{"formula": "lanthanum rhodium tin silicide La2Rh4SnSi3", "sg": "P-4m2, no. 115", "xc": "ML-r2SCAN", "elastic stiffness constant C66 [GPa]": 54.0}